# Surrogate-model predictions for real and hypothetical materials

[ML-r²SCAN+rVV10 with HSE06 band edges] Fe(110)/rock salt-structured MgO(110) stack: n-type Schottky barrier height = 2.78 eV
[ML-r²SCAN+rVV10 with HSE06 band edges] Cu(001) on CaF2(110) (fluorite structure): n-type Schottky barrier height = 4.24 eV
[ML-r²SCAN+rVV10 with HSE06 band edges] Pd(111)/zinc blende-structured BP(110) stack: n-type Schottky barrier height = 1.44 eV
[ML-r²SCAN+rVV10 with HSE06 band edges] Pb(111)/Sr-terminated orthorhombic perovskite-structured SrHfO₃(010) stack: n-type Schottky barrier height = 2.75 eV